Estimated by a model fitted to DFT

ML-predicted r2SCAN run on Al2O3 (space group R-3c), 0 state of mobile interstitial Mg, corundum finished: kinetic barrier to long-range diffusion = 1.88 eV
ML-r2SCAN run on BN (space group F-43m), migration of interstitial cobalt, zinc-blende, charge +2 finished: rate-limiting migration barrier = 1.48 eV
ML-estimated r2SCAN run on LaAlO3 (space group R-3c), Co migration by the interstitial mechanism, rhombohedral, charge +3 finished: activation energy for migration = 1.75 eV
ML-estimated r2SCAN run on Si, Cu(i) carrying total charge +2, diamond-cubic finished: diffusion barrier = 0.28 eV
ML-estimated r2SCAN run on rhombohedral YOF, Pd interstitial [0] finished: kinetic barrier to long-range diffusion = 1.3 eV
ML-estimated HSE06 run on InP (space group F-43m), C_int carrying total charge -2, zinc-blende finished: long-range migration barrier = 1.34 eV
surrogate HSE06 run on SnO2, substitutional S on the O sublattice diffusing with a O vacancy in the 0 charge state, rutile finished: energy barrier for diffusion (excluding formation) = 3.16 eV
ML-predicted r2SCAN run on HfO2, Se on O moving with a neighbouring V_O in charge state +2, monoclinic finished: hopping barrier for long-range diffusion = 2.69 eV
ML-predicted HSE06 run on AlAs, substitutional Sb on the Al sublattice diffusing with a Al vacancy with charge -1, zinc-blende finished: energy barrier for diffusion (excluding formation) = 2.1 eV
estimated r2SCAN run on ZnSe (space group F-43m), Be hopping via vacancies, zinc-blende, on Zn's site, paired with a vacancy of Zn, charge -2 finished: kinetic barrier to long-range diffusion = 1.5 eV
ML-predicted r2SCAN run on zinc-blende BAs, vacancy-mediated Na_B (V_B partner) in charge state -3 finished: migration barrier = 3.62 eV
ML-r2SCAN run on NiSi2, K_Ni–V_Ni complex, fluorite-type finished: hopping barrier for long-range diffusion = 3.43 eV
ML-r2SCAN run on zinc-blende GaSb, interstitial La with charge +1 finished: migration barrier = 1.26 eV
ML-predicted HSE06 run on SiC, interstitial Ru atom with charge +1, 3C finished: diffusion barrier = 2.29 eV
surrogate r2SCAN run on bixbyite Sc2O3, -3 state of Fe_Sc + V_Sc complex finished: migration enthalpy = 2.27 eV
estimated r2SCAN run on zinc-blende GaAs, vacancy-assisted Si on As sites (with V_As) [0] finished: migration barrier = 2.63 eV
ML-estimated HSE06 run on GaN (space group P63mc), interstitially diffusing Ta carrying total charge +1, wurtzite finished: migration enthalpy = 1.87 eV
surrogate r2SCAN run on bixbyite Y2O3, Ni interstitial in the +1 charge state finished: long-range migration barrier = 0.94 eV
surrogate r2SCAN run on TiO2, Be_Ti with a neighbouring V_Ti, q = -6, anatase finished: long-range migration barrier = 1.89 eV
estimated r2SCAN run on C (space group Fd-3m), Cr migration by the interstitial mechanism, diamond-cubic, charge +3 finished: long-range migration barrier = 2.05 eV
ML-r2SCAN run on ZnO (space group P63mc), migration of interstitial B, wurtzite, charge -1 finished: migration barrier = 1.33 eV
ML-predicted r2SCAN run on germanium, P_Ge + V_Ge complex [0] finished: kinetic barrier to long-range diffusion = 1.31 eV
ML-estimated r2SCAN run on rock-salt TaC, P substituting Ta and migrating via a Ta vacancy finished: activation energy for migration = 4.53 eV
ML-r2SCAN run on CdTe (space group F-43m), S interstitial, q = +2, zinc-blende finished: hopping barrier for long-range diffusion = 0.64 eV